formula, space group, theory, S-wave velocity VS [km/s]
monoclinic ScY2Cs3Se6, C2/m, ML-r2SCAN+rVV10, 2.22
monoclinic Fe3Li5O8, C2, ML-r2SCAN+U, 4.39